# Estimates from a network trained on simulations for possibly hypothetical materials (not first-principles results)

According to ML-DFT (r2SCAN), Sr$_{2}$La$_{5}$Sn$_{3}$Sb$_{5}$Ir$_{10}$ (Pmm2) has an unscreened plasma frequency of 2.58 eV.

At the ML-DFT (r2SCAN) level, phosphorus silicon zirconium oxynitride glass (P$_{0.4}$Si$_{0.31}$Zr$_{0.29}$O$_{1.217}$N$_{0.655}$) (remark: a learned potential made the glass) shows a total dielectric constant (electronic + ionic) of 9.9.